Machine-learning estimates, not calculations

estimated r2SCAN predicts that N_int(+3) in SiC (3C) has a migration barrier of 2.4 eV. surrogate HSE06 gives the Li_i defect paired with the Zn_Al substitutional defect at nearest-neighbour distance in alpha-Al2O3 (remark: shallow levels aren't counted) a ε(+2/+1) − E_V of 0.22 eV. ML-HSE06 predicts that interstitial F immediately neighbouring the Na interstitial in m-HfO2 has a fixed-charge binding energy (q = +1) of 0.45 eV. ML-HSE06 gives Br in place of one As atom paired with P substituting for As in zinc-blende AlAs (F-43m) (remark: shallow levels aren't counted) an energy of the +2/0 transition above the valence band top of 1.39 eV. surrogate HSE06 predicts that one C atom in place of a host Hf atom directly beside the W-on-Hf substitution in HfZrO4 (Pc) (an ordered alloy) (remark: shallow levels aren't counted) has a -6/-7 charge-state transition energy above the VBM of 5.56 eV. ML-predicted DFT-HSE06 predicts that a complex of an interstitial vanadium atom and a vacant P site in zinc-blende indium(III) phosphide (F-43m) has an E_bind (> 0 is attractive) for Vac_P^• + vanadium_i^• ⇌ (Vac_P–vanadium_i)^•• of 1.23 eV. ML-predicted HSE06 gives a complex of lithium replacing a gallium atom and interstitial copper in zinc-blende GaAs (F-43m) (remark: shallow levels aren't counted) a location of ε(0/-1) above the valence band edge of 0.05 eV. surrogate HSE06 gives a nearest-neighbor pair of Se on the C site and P at a C site in diamond a binding energy (positive if they attract) (P_C(0) + Se_C(0) → P_C–Se_C(0)) of 0.8 eV. ML-estimated HSE06 predicts that a complex of Mn on the Ga site and substitutional P on the Ga sublattice in wurtzite GaN (P63mc) has a defect-pair binding energy for Mn_Ga(0) + P_Ga(+2) → Mn_Ga–P_Ga(+2) of 0.29 eV. estimated HSE06 gives substitutional magnesium on the indium sublattice paired with an yttrium atom occupying a gallium site in InGaZnO4 (P2/m) (an ordered alloy) an energy lowering upon pairing, Mg_In(0) + Y_Ga(0) → Mg_In–Y_Ga(0) of 0.18 eV. surrogate HSE06 predicts that a complex of tellurium at a silicon site and an iron atom at an interstitial site in silicon has a binding energy (attraction positive) for Te_Si(+1) + Fe_i(0) → Te_Si–Fe_i(+1) of 0.31 eV. ML-estimated HSE06 gives the Si_Al-Te_N pair in wurtzite AlN (remark: shallow levels aren't counted) a transition level above valence band (+1/0) of 4.31 eV.